ML-HSE06 with spin–orbit coupling predicts that In0.3125Ga0.6875As0.6875P0.3125/Hg0.3125Zn0.5Mg0.1875S0.5625Te0.4375 grown on In0.0625Al0.75Ga0.1875As(110) (remark: this method failed a lab check) has a valence band offset of In0.3125Ga0.6875As0.6875P0.3125 with respect to Hg0.3125Zn0.5Mg0.1875S0.5625Te0.4375 of 0.21 eV.
ML-r2SCAN with HSE06 band edges predicts that interstitial lithium in monoclinic Li4PbO4 (Cc, No. 9) (in the growth limit that most favours this defect) (remark: further charges may be stable) has a formation energy with the Fermi level at midgap of 0.11 eV.
ML-r²SCAN predicts that trigonal KTh2S2Se (P-3m1, No. 164) has a K0 of 61 GPa.
ML-DD-RSH-CAM predicts that interstitial hydrogen in monoclinic BaIn2O4 (P21/c, No. 14) (remark: further charges may be stable) has a (+1/0) CTL above the VBM of 3.80 eV.
ML-r2SCAN+D3 predicts that amorphous gallium-germanium-selenium-sulfur (5 at.% Ga, 12 at.% Ge, 62 at.% Se and 21 at.% S) (remark: a learned potential made the glass) has an estimated gap without tail states of 1.69 eV.
ML-r²SCAN predicts that HfSiO4 with a crystalline NbZrC2 overlayer (remark: a learned potential made the glass; this method failed a lab check) has an EWF of 4.28 eV.
ML-r²SCAN gives monoclinic Ag6CdF8 (C2/m, No. 12) an effective mass of a hole (m*h) of 5.3 mₑ.
ML-r²SCAN gives a (110)-oriented surface of cubic Nb2IrN2 (F-43m, No. 216) a γ_surf of 1.63 J m⁻².
ML-HSE06 gives Li2In3AgHg6S12 (Pnc2) an estimated band gap of 1.28 eV.
ML-r2SCAN+U predicts that GeVAsO6 (P-31c) has an effective mass of a hole (m*h) of 4.9 mₑ.
ML-r2SCAN+rVV10 with HSE06 band edges gives P2/c MgWO4(11-1) on P63mc BeO(11-20) a valence band offset of MgWO4 with respect to BeO of -0.19 eV.
ML-r2SCAN+rVV10 with HSE06 band edges predicts that the Pb(111)/LiTaO3(10−10) interface has an n-type barrier height of 1.11 eV.
ML-r²SCAN gives a (010)-oriented surface of monoclinic Y3Pd7Ga4 (C2/m, No. 12) a γ_surf of 1.41 J m⁻².
ML-r2SCAN+rVV10 gives Cu3TaS4(100) with a ThTe(110) overlayer (remark: this method failed a lab check) an ideal work of separation (W_sep) of 1.38 J m⁻².
an ML model of a dielectric-dependent hybrid with spin–orbit coupling gives LaAl0.75Sc0.25O3/KTa0.5Sb0.5O3 on PbTiO3(001) (remark: this method failed a lab check) a valence band offset of LaAl0.75Sc0.25O3 with respect to KTa0.5Sb0.5O3 of 0.49 eV.
an ML model of a dielectric-dependent hybrid with spin–orbit coupling predicts that BaSnO3/Ba0.5Ca0.5Sn0.75Ti0.25O3 on BaZrO3(001) (remark: this method failed a lab check) has a valence band offset of BaSnO3 with respect to Ba0.5Ca0.5Sn0.75Ti0.25O3 of -0.03 eV.
ML-r²SCAN predicts that ZrIr2 on Si(001), with segregated As has a specific interface energy γi of 0.09 J m⁻².
ML-r²SCAN predicts that orthorhombic Mg4PtGa3 (Pmm2, No. 25) has a plasma frequency ωp of 5.72 eV.
ML-r²SCAN gives tetragonal In2VPt9 (P4/mmm, No. 123) a plasma frequency ωp of 3.36 eV.
ML-DD-RSH-CAM predicts that an oxygen vacancy in monoclinic TaCuP2O4 (P21, No. 4) (remark: further charges may be stable) has a (+1/0) CTL above the VBM of 0.63 eV.
ML-r2SCAN+rVV10 gives TaB(010) with a NdZn(110) overlayer (remark: this method failed a lab check) an ideal work of separation (W_sep) of 3.60 J m⁻².
ML-r²SCAN predicts that tetragonal Cu4Pt3Au31 (I4mm, No. 107) has a modulus of rigidity of 24.0 GPa.
ML-r²SCAN predicts that tetragonal Tb6Ga5SiNi (P4/mbm, No. 127) has a ΔEf of -0.70 eV atom⁻¹.
ML-r2SCAN+rVV10 predicts that AlSb(110) with a W2C(111) overlayer (remark: this method failed a lab check) has an ideal work of separation (W_sep) of 2.54 J m⁻².